* cubic Ta(100) deposited on hexagonal BN(0001): ML-r²SCAN+rVV10 minimum distance across the interface d_min 2.4 Å
* P-3m1 NiTe2(0001) on Pnma GeS(100): ML-r²SCAN+rVV10 minimum distance across the interface d_min 3.4 Å
* tetragonal CuAlSe2(101) deposited on tetragonal CaHCl(001): ML-r²SCAN+rVV10 minimum distance across the interface d_min 2.5 Å
* monoclinic TlAsS2(001) deposited on rhombohedral ZnTiO3(0001): ML-r²SCAN+rVV10 minimum distance across the interface d_min 2.4 Å